Values estimated by a neural network (not simulated directly).

ML-r²SCAN run on Ca2Lu3AlSi2O12 [I41/acd] finished: total magnetic moment per atom = 0.000 μB per atom
ML-r2SCAN+rVV10 run on CsCuAuNbTe₄ [Pna2₁] finished: total magnetic moment per atom = 0.000 μB per atom
ML-r²SCAN run on ordered SrSn₀.₅Si₀.₅ [Amm2] finished: total magnetic moment per atom = 0.001 μB per atom
ML-r2SCAN+rVV10 run on Ru2InSb5 [Cmc21] finished: total magnetic moment per atom = 0.000 μB per atom
ML-r²SCAN run on Y5GeS4 [C2/m] finished: total magnetic moment per atom = 0.000 μB per atom
ML-r²SCAN run on La₁₀FeIr₂Pt₁₂ [R3m] finished: total magnetic moment per atom = 0.003 μB per atom
ML-r²SCAN run on ScMgGe₂ [Cmcm] finished: total magnetic moment per atom = 0.000 μB per atom
ML-r²SCAN run on CaMo₂B₆ [Immm] finished: total magnetic moment per atom = 0.000 μB per atom
ML-r²SCAN run on Co₈Nb₇O₂₄ [P-3m1] finished: total magnetic moment per atom = 0.010 μB per atom
ML-r²SCAN run on Mg₃Ni₄Ga₂Si₆ [P6₃/mmc] finished: total magnetic moment per atom = 0.000 μB per atom
ML-r²SCAN run on SmAgP₂ [Pnma] (remark: 4f moments left out) finished: total magnetic moment per atom = 0.000 μB per atom
ML-r²SCAN run on TbAg₂SnTe₄ [R-3m] (remark: 4f moments left out) finished: total magnetic moment per atom = 0.000 μB per atom